- hexagonal zinc oxide (10-10) contacted by rock-salt niobium nitride (100), coincidence cell 2: ML-r2SCAN+rVV10 with HSE06 band edges (remark: this method failed a lab check) electron barrier -0.2 eV
- tetragonal tellurium dioxide (110) contacted by 3C-Ag(100): ML-r2SCAN+rVV10 with HSE06 band edges (remark: this method failed a lab check) electron barrier 1.8 eV
- monoclinic arsenic triselenide (010) contacted by face-centered cubic platinum(100), coincidence cell 2: ML-r2SCAN+rVV10 with HSE06 band edges (remark: this method failed a lab check) electron barrier 1.3 eV
- cubic cadmium telluride (110) contacted by tetragonal zirconium trialuminide (001): ML-r2SCAN+rVV10 with HSE06 band edges (remark: this method failed a lab check) electron barrier 0.1 eV
- orthorhombic germanium monosulfide (100) contacted by cubic scandium trialuminide (111): ML-r2SCAN+rVV10 with HSE06 band edges (remark: this method failed a lab check) electron barrier 0.8 eV
- rhombohedral boron subarsenide (10-11) contacted by cubic ZrRu(100): ML-r2SCAN+rVV10 with HSE06 band edges (remark: this method failed a lab check) electron barrier 1.4 eV
- tetragonal dysprosium oxytelluride (101) contacted by cubic LaCd(110): ML-r2SCAN+rVV10 with HSE06 band edges (remark: this method failed a lab check; 4f levels left out) electron barrier 0.1 eV
- P63/mmc Ti2AlN(0001) on I-42d AgInS2(101): ML-r2SCAN+rVV10 with HSE06 band edges (remark: this method failed a lab check) electron barrier 0.2 eV
- cubic boron arsenide (110) contacted by orthorhombic iron monoboride (001): ML-r2SCAN+rVV10 with HSE06 band edges (remark: this method failed a lab check) electron barrier 1.3 eV
- hexagonal magnesium telluride (10-10) contacted by face-centered cubic palladium(111), coincidence cell 3: ML-r2SCAN+rVV10 with HSE06 band edges (remark: this method failed a lab check) electron barrier 1.8 eV
- chalcopyrite silver indium telluride (001) contacted by face-centered cubic aluminum(111): ML-r2SCAN+rVV10 with HSE06 band edges (remark: this method failed a lab check) electron barrier 0.4 eV
- rhombohedral GST124(0001) contacted by cubic PtAl(111): ML-r2SCAN+rVV10 with HSE06 band edges (remark: this method failed a lab check) electron barrier 0.0 eV
- cubic zinc sulfide (100) contacted by tetragonal CoPt(001): ML-r2SCAN+rVV10 with HSE06 band edges (remark: this method failed a lab check) electron barrier 1.9 eV
- orthorhombic LiC(101) contacted by cubic iron(111): ML-r2SCAN+rVV10 with HSE06 band edges (remark: this method failed a lab check) electron barrier 0.7 eV
- cubic thallium bromide (110) contacted by cubic iridium(111): ML-r2SCAN+rVV10 with HSE06 band edges (remark: this method failed a lab check) electron barrier 0.3 eV
- monoclinic ScAl3N4(010) [wurtzite (11-20)] contacted by hexagonal carbon(0001): ML-r2SCAN+rVV10 with HSE06 band edges (remark: this method failed a lab check) electron barrier 3.4 eV